ZnV2O6 (C2/m), Al on Zn's site by ML-r²SCAN with HSE06 band edges (remark: further charges may be stable) -> transition level above valence band (+1/0) 2.87 eV
amorphous Si48Al38Sr14 oxide by ML-HSE06 (remark: a learned potential made the glass) -> predicted gap with tail states 5.54 eV
tetragonal HgNbTiW3 (P4/nmm, No. 129) by ML-r2SCAN -> shear modulus 70 GPa
Sb(01-12) contact to monolayer ZrSe2 by ML-r²SCAN+rVV10 -> unrelaxed work of separation 0.36 J/m²
Sc–Zn–O–N glass (35.2 at.% Sc, 7.2 at.% Zn, 53 at.% O and 4.6 at.% N) by ML-r2SCAN (remark: a learned potential made the glass) -> static dielectric constant 20.3
trigonal Cl6SnTi (P-31c, No. 163) by ML-r²SCAN+rVV10 -> electron effective mass 8.4 electron masses
MgIrCuZn (R-3m) by ML-r2SCAN -> bulk modulus 139 GPa
monoclinic BaRu2Si2 (P2_1/c, No. 14), neutral silicon vacancy, Si-rich limit by ML-r2SCAN -> formation energy 4.15 eV
C7H5N3O2 (P-1) by ML-r2SCAN -> electronic permittivity by r2SCAN 3.22
non-crystalline WScB (atomic ratio W:Sc:B = 40:26:34) by ML-r2SCAN (remark: a learned potential made the glass) -> formation energy -0.07 eV/atom
Rh2P/Ge(001) Schottky contact by ML-r²SCAN with HSE06 band edges (remark: this method failed a lab check) -> electron barrier 0.54 eV
P42/mnm RuO2(100) on P6/mmm LaCu2(0001) by ML-r²SCAN+rVV10 (remark: this method failed a lab check) -> work of separation 4.35 J/m²
(100) monoclinic Ho2Si4Ti3 surface (P2_1/c, No. 14) by ML-RPBE -> adsorption energy of N by RPBE -1.22 eV
cubic Br6Ge2Pb (Pa-3, No. 205) by ML-r²SCAN, quasi-harmonic to first order -> mean linear thermal expansion at 300 K by r2SCAN 29.5 10⁻⁶/K
BaTeO4 (Cmc21) by ML-HSE06 -> electronic permittivity 3.46
tetragonal LGSe (I4/mcm, No. 140) by ML-r²SCANh -> static dielectric constant 12.7